Estimates for ideal, clean interfaces

Compound & Functional & Remark & Work of separation W_sep [J/m²] \\
\hline
trigonal SrMg2Bi2(10-11) on rhombohedral barium hexafluorosilicate (11-20) & ML-predicted r2SCAN+rVV10 & - & 0.39 \\
fcc gold(100) on tetragonal Pd4Se(001) & ML-predicted r2SCAN+rVV10 & - & 2.87 \\
cubic MgAg(100) on tetragonal tungsten monoboride (001) & ML-predicted r2SCAN+rVV10 & - & 2.5 \\
Chevrel-phase Mo3Te4(11-20) on anti-Ruddlesden-Popper Ca4P2O(001) & ML-predicted r2SCAN+rVV10 & this method failed a lab check: work of separation & 0.65 \\
hexagonal perovskite Ba5Nb4O15(0001) on rhombohedral Ba3Nb2O8(0001) & ML-predicted r2SCAN+rVV10 & - & 1.52 \\
cubic niobium-tin(100) on orthorhombic LiC(011) & ML-predicted r2SCAN+rVV10 & this method failed a lab check: work of separation & 1.5 \\
Zn(0001) on TiSi2(001) (C54 structure) & ML-predicted r2SCAN+rVV10 & this method has passed no lab check, and failed one on pairs that react & 1.88 \\
tetragonal molybdenum disilicide (001) on orthorhombic LaRh(010) & ML-predicted r2SCAN+rVV10 & - & 2.59 \\
strontium(001)/α-cristobalite-structured silica(111) & ML-predicted r2SCAN+rVV10 & this method failed a lab check: a work of adhesion's change between two substrates & 1.43 \\
tetragonal Ga2AsP(100) [zincblende (110)] on rhombohedral KLaO2(10-14) & ML-predicted r2SCAN+rVV10 & - & 0.7 \\
iridium(111)/ruthenium monosilicide (110) & ML-predicted r2SCAN+rVV10 & this method has passed no lab check, and failed one on pairs that react & 4.51 \\
bcc vanadium(111) on β-YSF(0001) & ML-predicted r2SCAN+rVV10 & this method failed a lab check: work of separation & 1.79 \\
bcc niobium(100) on cubic rubidium hexachlorostannate (100) & ML-predicted r2SCAN+rVV10 & this method failed a lab check: work of separation & 0.56 \\
cubic YbHg(111) on cubic thorium mononitride (100) & ML-predicted r2SCAN+rVV10 & - & 1.55 \\
P63/mcm Ti5Si3(10-10) on I4/m Nb5Te4(100) & ML-predicted r2SCAN+rVV10 & - & 1.75 \\
rhodium(001)/nickel germanide (210) & ML-predicted r2SCAN+rVV10 & this method has passed no lab check, and failed one on pairs that react & 3.77 \\
cubic dysprosium dihydride (110) on tetragonal Hf3Si2(100) & ML-predicted r2SCAN+rVV10 & - & 2.24 \\
orthorhombic FeAl3Si2(100) on orthorhombic ruthenium diantimonide (010) & ML-predicted r2SCAN+rVV10 & this method failed a lab check: work of separation & 2.08 \\
cubic lithium sulfide (111) on rhombohedral TlErS2(0001) & ML-predicted r2SCAN+rVV10 & - & 0.24 \\
Au(001) on In2O3(01−12) (corundum structure) & ML-predicted r2SCAN+rVV10 & this method failed a lab check: a work of adhesion's change between two substrates & 1.31 \\
P42/mnm MgTa2O6(100) on F-43m BP(100) & ML-predicted r2SCAN+rVV10 & - & 1.97 \\
WC-type zirconium monotelluride (10-11) on cubic iron(II,III) oxide (110) & ML-predicted r2SCAN+rVV10 & - & 2.2 \\
fcc copper(100) on hexagonal Nb3Te4(10-10) & ML-predicted r2SCAN+rVV10 & - & 1.6 \\
cubic ZrRu(110) on hexagonal SrAgP(10-10) & ML-predicted r2SCAN+rVV10 & this method failed a lab check: work of separation & 1.6 \\
titanium nitride (001)/C-terminated Ti3AlC(001) & ML-predicted r2SCAN+rVV10 & this method has passed no lab check, and failed one on pairs that react & 3.04 \\
Pnma SrCaGe(001) on Fm-3m HfO2(111) & ML-predicted r2SCAN+rVV10 & - & 0.82 \\
oP10-CrB4(101) on tetragonal strontium orthotitanate (001) & ML-predicted r2SCAN+rVV10 & this method failed a lab check: work of separation & 1.13 \\
hexagonal strontium(10-10) on hexagonal Nb4AlC3(0001) & ML-predicted r2SCAN+rVV10 & - & 1.89 \\
fcc palladium(111) on hexagonal tantalum disulfide (0001) & ML-predicted r2SCAN+rVV10 & - & 1.8 \\
Pm-3m Ti3AlC(100) on F-43m ZnTe(110) & ML-predicted r2SCAN+rVV10 & this method failed a lab check: work of separation & 1.51 \\
body-centered tetragonal indium(001) on orthorhombic AlInN2(110) [wurtzite (10-10)] & ML-predicted r2SCAN+rVV10 & this method failed a lab check: work of separation & 1.41 \\
tetragonal krypton difluoride (101) on cubic silicon(100) & ML-predicted r2SCAN+rVV10 & - & 9.42 \\